Estimates, from a fitted model

Columns: ML-estimated a-axis lattice constant [Angstrom]; ML-estimated melting temperature T_m [K]; ML-estimated Debye temperature Θ_D [K]
Cr12Sc [No. 139], 7.28 1885 563
Sn13Rh4Ba3 [No. 223], 9.65 1165 220
Zn0.61Mn0.3375Mo0.1125Fe1.94O4 [No. 227], 9.01 1655 514
CsSn2As5 [I4/mcm], 9.79 841 180
NdCs3P2O8 [No. 147], 6.87 1509 278
B2CIr5Mg2 [P4/mbm], 8.81 1954 337
Fe0.94Mn0.06SnCo2 [No. 225], 5.993 1393 358
Ag2SiH6Se6 [No. 148], 9.99 568 166
Na3Y3P4 [No. 220], 7.19 1620 361
GeHf0.95NiTi0.05 [No. 189], 6.55 1789 375
FeC [Fm-3m], 3.791 1810 668
Cu4CdLa [No. 216], 6.92 1142 259
NZn0.79Ga2.21 [No. 221], 3.795 832 323
AuPd2 [No. 140], 4.018 1561 231
B9NZn [R-3m], 5.905 2100 1001
Al9Rb10H25 [No. 193], 7.87 629 253
Na0.7Co0.9Ni0.1O2 [No. 194], 3.958 1364 408
Ba2Mo2O7 [Fd-3m], 7.36 1716 364
Nb2Ca [No. 227], 8.44 1601 251
Pd2Sn3 [No. 116], 5.231 1003 222
Ba3WP2Pb3O14 [No. 150], 9.87 1372 263
CoEr6Te2 [No. 189], 8.44 1612 194
Mg3B [I-4], 4.876 1083 499
MoRbF6 [No. 116], 7.11 606 178